Rough figures, taken from calculations and perturbed at random.

For Ce(111) on TiSi-ended Ti5Si3(10−11) (Mn5Si3 structure), the interface separation energy at the approximate r2SCAN+rVV10 level of theory is 3.25 J/m2.
This section concerns BiI3 on PtSTe, whose conduction band offset (top layer relative to the bottom layer) in approximate r2SCAN+rVV10 with HSE06 band edges is -1.07 eV.
Using approximate hybrid DFT (HSE06), we find that the barrier to migration in the [0 1 0] direction for Nᵢ diffusion in ordered crystalline GaInO₄Zn (P2/m, charge state -1) is 1.33 eV.
This section concerns a Hf-on-Y substitution neighboring an O interstitial (Hf_Y–Oᵢ) in bixbyite O₃Y₂, whose E_bind (neutral pair from neutral constituents, energy released on pairing) in approximate hybrid DFT (HSE06) is about 3.09 eV.
With the approximate DFT (r2SCAN) functional, the E_seg (from bulk Si) for C replacing Ge or Si at the interface between Si₀.₇₅Ge₀.₂₅ and the Si(110) substrate (1.19×10¹⁴ atoms/cm²) (remark: the alloy is an ordered stand-in) works out to -0.10 eV.
For B in place of Al, Ga or In at the interface of In0.5Al0.5P on In0.5Ga0.5P(001) (1.55×10¹⁴ per cm²), approximate hybrid DFT (HSE06) gives the segregation energy from bulk In₀.₅Al₀.₅P as -0.11 eV.
Note that the approximate r2SCAN+rVV10 with HSE06 band edges conduction band offset (top layer relative to the bottom layer) for a bilayer with WTe₂ on top of PtSeTe is -0.04 eV.
This section concerns Pb in place of Ge or Si at the interface of Si on Si0.75Ge0.25(001) (0.83×10¹⁴ per cm²) (remark: the alloy is an ordered stand-in), whose band offset shift (Si − Si₀.₇₅Ge₀.₂₅) in approximate DFT (r2SCAN) is 0.00 eV.
The E_bind (B_Si (q = -1) + C_O (q = -2) -> (B_Si-C_O) (q = -3), energy released on pairing) obtained with approximate DFT (r2SCAN) for a B-on-Si substitution neighboring a C-on-O substitution (B_Si–C_O) in α-quartz O₂Si (remark: B_Si–C_O(-3) has rearranged away from the named sites; B_Si–C_O(-3) may not be converged) is about -1.99 eV.
For the work of separation per unit area of a fluorite-type NiSi₂(110)/tetragonal InGaSb₂(100) [zincblende (110)] junction (remark: this method failed a lab check: work of separation), approximate r2SCAN+rVV10 yields 1.72 J/m2.
The approximate HSE06 + spin-orbit coupling value of the E_seg relative to the bulk for Ga substituting for Si in atomic layer 1 of the interface between amorphous Co₀.₅₀Si₀.₅₀ and Si (site 2, coordinated by 3 Co and 4 Si, sample 1) is about -0.84 eV.
With the approximate hybrid DFT (HSE06) functional, the E_bind (neutral pair from neutral constituents, energy released on pairing) for a Ga-on-In substitution neighboring a Zn-on-In substitution (Ga_In–Zn_In) in cubic In₂O₃ works out to -0.07 eV.
